Learned estimates of DFT results for materials that may not exist.

When amorphous Al55Hf45 oxynitride with 63% N is calculated with ML-r2SCAN+rVV10 (remark: a learned potential made the glass), the volumetric mass density is 6.8 g/cc.

We ran ML-r2SCAN+rVV10 on melt-quenched amorphous ZrZnAlOx (Zr:Zn:Al = 50:39:11) (remark: a learned potential made the glass) and found that its volumetric mass density is 5.3 g/cc.